Values estimated by a neural network for materials that may not exist (not first-principles results)

| crystal | symmetry | system | theory | remark | trap level E_t − E_v (0/+) [eV] |
|---|---|---|---|---|---|
| β-calcium tetraborate | - | O-site C | ML-r2SCAN with HSE06 band edges | further charges may be stable | 2.29 |
| Bi2CaO4 | C2/c | Ca-site Sc | ML-DFT-HSE06 | further charges may be stable | 3.46 |
| GaCuSr2O3S | P4/nmm | O-site Br | ML-DFT-HSE06 | further charges may be stable | 2.08 |
| Ba2MgGe2O7 | P-421m | Al on Mg's site | ML-DD-RSH-CAM | further charges may be stable | 7.13 |
| CuLiPO4 | I-4 | P on the Cu site | ML-r2SCAN with HSE06 band edges | further charges may be stable | 2.55 |
| RuCsClO6 | R3m | Cs vacancy | ML-r2SCAN with HSE06 band edges | further charges may be stable | 0.50 |
| Ag6SO4(ThO4) | I41/amd | Cl on O's site | ML-r2SCAN with HSE06 band edges | further charges may be stable | 0.81 |
| GaAl3N4 | P-43m | Si on Ga's site | ML-r2SCAN with HSE06 band edges | further charges may be stable | 4.58 |
| Ga3Ra9Ge2N11 | P312 | N vacancy | ML-DD-RSH-CAM | further charges may be stable | 1.28 |
| PbSr2S3 | Cc | Pb on the Sr site | ML-DFT-HSE06 | further charges may be stable | 0.26 |
| CaY2Si2O7F2 | P-1 | F vacancy | ML-DD-RSH-CAM | further charges may be stable | 7.01 |
| AgCuHgSiSe4 | I-4 | La on Ag's site | ML-DFT-HSE06 | further charges may be stable | 0.81 |